Compound & Space group & Case & Theory & Remark & Result \\
\hline
Cu$_2$MgSiSeS$_3$ & Cm, no. 8 & substitutional phosphorus on the silicon site & ML-r²SCAN with HSE06 band edges & further charges may be stable & (0/1-) CTL above the VBM 1.76 eV \\
TiNi$_3$/ZnO(000$\bar{1}$) stack & - & - & ML-r²SCAN with HSE06 band edges & this method failed a lab check & n-type SBH 0.33 eV \\
La$_2$IrAgZn & P2$_1$/m, no. 11 & (100) slab & ML-r2SCAN meta-GGA & - & E$_{vac}$ − E$_F$ 2.91 eV \\
La$_2$Mg$_2$AlSn$_4$Ir$_9$ & Cmmm, no. 65 & - & ML-r2SCAN meta-GGA & - & shear modulus G 81 GPa \\